Machine-learning estimates, not calculations

With ML-predicted r²SCAN+rVV10, we obtain for Pm-3m Ni3Si(110) on P21/m MoTe2(001) a work of separation of 1.8 J m⁻².
With ML-predicted r²SCAN+rVV10, we obtain for a cubic CuS2 (100)/rhombohedral CuAlO2 (01-12) stack (remark: this method failed a lab check: work of separation) a work of separation of 0.7 J m⁻².
Calculations on a tetragonal TiAl3 (001)/rhombohedral RbLuS2 (0001) stack with ML-predicted r²SCAN+rVV10 (remark: this method failed a lab check: work of separation) yield a work of separation of 0.4 J m⁻².
Calculations on a tetragonal La2BiO2 (103)/rhombohedral TlBiTe2 (0001) stack with ML-predicted r²SCAN+rVV10 (remark: this method failed a lab check: work of separation) yield a work of separation of 0.4 J m⁻².
With ML-predicted r²SCAN+rVV10, we obtain for Cu3Au (111)/TiSi2 (111) (C54 type) (remark: this method has passed no lab check, and failed one on pairs that react) a work of separation of 2.6 J m⁻².
Calculations on Be(0001) on Nb-ended Nb2AlC(0001) (211 MAX structure) with ML-predicted r²SCAN+rVV10 (remark: this method has passed no lab check, and failed one on pairs that react) yield a work of separation of 4.6 J m⁻².
Calculations on a monoclinic Nb6C5 (110)/rhombohedral Pt2Te3 (0001) stack with ML-predicted r²SCAN+rVV10 yield a work of separation of 1.6 J m⁻².
With ML-predicted r²SCAN+rVV10, we obtain for a cubic CdSe (110)/cubic LiCl (100) stack a work of separation of 0.2 J m⁻².
With ML-predicted r²SCAN+rVV10, we obtain for P4/mmm TiAlN2(001) [rock salt (100)] on Fm-3m SnF3(100) (remark: this method failed a lab check: work of separation) a work of separation of 1.9 J m⁻².
Calculations on I4/mcm Ta5Si3(101) on Pcca BiGaO3(001) with ML-predicted r²SCAN+rVV10 (remark: this method failed a lab check: work of separation) yield a work of separation of 2.2 J m⁻².
Calculations on a monoclinic La2Si2O7 (001)/hexagonal BeO (10-10) stack with ML-predicted r²SCAN+rVV10 yield a work of separation of 1.4 J m⁻².
Calculations on a cubic NaBr (100)/hexagonal YCuO2 (11-22) stack with ML-predicted r²SCAN+rVV10 yield a work of separation of 0.6 J m⁻².